Q: What does an ML model of a learned potential give for melt-quenched amorphous Al0.43Si0.29Sr0.28Ox?
A: The ρ_mass is 3.19 g/cm^3.

Q: What does an ML model of a learned potential give for amorphous S31As27Se42?
A: The ρ_mass is 3.57 g/cm^3.

Q: What does an ML model of a learned potential give for amorphous Si96Sc4 oxide?
A: The ρ_mass is 2.21 g/cm^3.

Task: estimate the ML model of a learned potential result for melt-quenched amorphous Si0.64Al0.26Sc0.1Ox.
Answer: ρ_mass 2.43 g/cm^3

Task: estimate the ML model of a learned potential result for amorphous As95Al5 oxide.
Answer: ρ_mass 3.48 g/cm^3

Task: estimate the ML model of a learned potential result for melt-quenched amorphous Ga–Si–Te–Se (10 at.% Ga, 10 at.% Si, 59 at.% Te and 21 at.% Se).
Answer: ρ_mass 4.91 g/cm^3

Task: estimate the ML model of a learned potential result for amorphous Si64Y31Ti5 oxide.
Answer: ρ_mass 3.18 g/cm^3

Q: What does an ML model of a learned potential give for melt-quenched amorphous ScSrOx (Sc:Sr = 93:7)?
A: The ρ_mass is 3.89 g/cm^3.

Q: What does an ML model of a learned potential give for amorphous As68Ta32 oxide?
A: The ρ_mass is 4.72 g/cm^3.

Task: estimate the ML model of a learned potential result for melt-quenched amorphous Ga–Te–Se–S (16 at.% Ga, 13 at.% Te, 35 at.% Se and 36 at.% S).
Answer: ρ_mass 3.95 g/cm^3

Task: estimate the ML model of a learned potential result for melt-quenched amorphous Mg0.45Sr0.3Ti0.25Ox.
Answer: ρ_mass 3.86 g/cm^3

Q: What does an ML model of a learned potential give for melt-quenched amorphous Ge–As–Se (20 at.% Ge, 21 at.% As and 59 at.% Se)?
A: The ρ_mass is 4.11 g/cm^3.

Task: estimate the ML model of a learned potential result for melt-quenched amorphous Si–As–Sb–Se–S (13 at.% Si, 6 at.% As, 41 at.% Sb, 23 at.% Se and 17 at.% S).
Answer: ρ_mass 4.42 g/cm^3

Task: estimate the ML model of a learned potential result for amorphous P15Si9Se76.
Answer: ρ_mass 3.72 g/cm^3

Q: What does an ML model of a learned potential give for melt-quenched amorphous Ge–Si–Te–Se (23 at.% Ge, 3 at.% Si, 18 at.% Te and 56 at.% Se)?
A: The ρ_mass is 4.20 g/cm^3.

Task: estimate the ML model of a learned potential result for amorphous Si65Mg21Y14 oxide.
Answer: ρ_mass 2.80 g/cm^3